At the ML-HSE06 hybrid DFT level, CaGa4Se7 (space group Pmn21) shows an estimated minimum direct band gap of 2.9 eV.
At the ML-r²SCAN+rVV10 level, cubic Cu3VS4(110) with a monoclinic As2Te3(201) overlayer shows a potential step due to the interface dipole of -0.3 eV.